Approximate values from a learned model for possibly hypothetical materials (not simulated directly).

Zn3Mg14Hf2Si4 (P-62m)
functional: ML-DFT (r2SCAN)
predicted band gap: 0.00 eV